Surrogate-model predictions

Fd-3m Ge(111) on R-3m KNdTe2(0001) by ML-estimated r2SCAN+rVV10 -> work of separation 0.4 J m-2